crystal & space group & case & method & specific surface energy [J m-2] \\
\hline
(10-1)-oriented Bi$_{14}$MoO$_{24}$ surface & P1 & - & ML-r2SCAN+rVV10 & 0.52 \\
Na3Tl6Zn2Ga5F28 & C2/c & (110) surface & ML-r²SCAN & 0.38 \\
(001)-oriented NiV$_2$S$_4$ surface & C2/m & - & ML-r²SCAN & 0.55 \\
(130)-oriented HfTiO$_2$ surface & Pnnm & - & ML-r²SCAN & 1.75 \\
(111)-oriented Heusler Fe$_2$TiAl surface & - & - & ML-r²SCAN & 2.29 \\
(100)-oriented CaRuSc$_3$ surface & I4mm & - & ML-r²SCAN & 0.90 \\
(111)-oriented In$_2$WO$_6$ surface & Aea2 & - & ML-r²SCAN & 0.93 \\
(112)-oriented LaPaO$_4$ surface & I4$_1$/amd & - & ML-r2SCAN+rVV10 & 1.04 \\
(100)-oriented SrTiPd$_6$ surface & P4/mmm & - & ML-r²SCAN & 1.35 \\
(105)-oriented Ca$_2$Ti$_2$As$_2$VF$_2$ surface & I4/mmm & - & ML-r²SCAN & 1.08 \\
(0001)-oriented Hf$_3$WC$_4$ surface & P6$_3$/mmc & - & ML-r²SCAN & 3.38 \\
(001)-oriented LuZr$_2$MoClC$_3$ surface & C2 & - & ML-r²SCAN & 0.54 \\